ML-r2SCAN+rVV10 gives amorphous In0.61Sn0.26Zr0.13O1.695 (remark: a learned potential made the glass) a Young modulus of 115 GPa.
ML-r2SCAN+rVV10 predicts that amorphous Fe0.31Si0.69 (2.712 g/cm3) (remark: a learned potential made the glass) has a Young modulus of 184 GPa.
ML-r2SCAN+rVV10 gives amorphous Ta0.32Hf0.31Y0.27Ti0.1O2.025 (remark: a learned potential made the glass) a Young modulus of 119 GPa.
ML-r2SCAN+rVV10 predicts that amorphous Si0.58Zn0.32Al0.1O1.63 (remark: a learned potential made the glass) has a Young modulus of 70 GPa.
ML-r2SCAN+rVV10 gives amorphous Y0.69Al0.24Mg0.07O1.465 (remark: a learned potential made the glass) a Young modulus of 116 GPa.
ML-r2SCAN+rVV10 predicts that amorphous Si0.75Sr0.25O1.75 (remark: a learned potential made the glass) has a Young modulus of 62 GPa.
ML-r2SCAN+rVV10 gives amorphous Ge0.37Sb0.26Se0.37 (remark: a learned potential made the glass) a Young modulus of 32.4 GPa.
ML-r2SCAN+rVV10 predicts that amorphous Te0.35Zn0.24Al0.24Sn0.17O1.64 (remark: a learned potential made the glass) has a Young modulus of 81 GPa.
ML-r2SCAN+rVV10 predicts that amorphous Ga0.4Ge0.27Sb0.18S0.15 (remark: a learned potential made the glass) has a Young modulus of 66 GPa.
ML-r2SCAN+rVV10 gives amorphous La51Hf49 oxide (remark: a learned potential made the glass) a Young modulus of 103 GPa.
ML-r2SCAN+rVV10 gives amorphous S19Sb33Se48 (remark: a learned potential made the glass) a Young modulus of 18.6 GPa.
ML-r2SCAN+rVV10 predicts that amorphous Sb0.68H0.32 (1.896 g/cm3) (remark: a learned potential made the glass) has a Young modulus of 33.7 GPa.
ML-r2SCAN+rVV10 predicts that amorphous C-H (3 at.% H, balance C, 3.389 g/cm3) (remark: a learned potential made the glass) has a Young modulus of 723 GPa.
ML-r2SCAN+rVV10 predicts that amorphous Zr0.84C0.05H0.11 (1.991 g/cm3) (remark: a learned potential made the glass) has a Young modulus of 73 GPa.
ML-r2SCAN+rVV10 predicts that amorphous Al56Fe23H21 at 2.415 g/cm³ (remark: a learned potential made the glass) has a Young modulus of 139 GPa.
ML-r2SCAN+rVV10 gives amorphous Ge0.51Sb0.19Se0.3 (remark: a learned potential made the glass) a Young modulus of 41.3 GPa.